Estimates for ideal, clean interfaces

Compound, Theory, Work of separation [J/m2]
tetragonal TiH2(101)/orthorhombic HfSi(110), ML-r2SCAN+rVV10, 2.12
β′-TaRu(101)/tetragonal Ti3Ge(110), ML-r2SCAN+rVV10, 3.66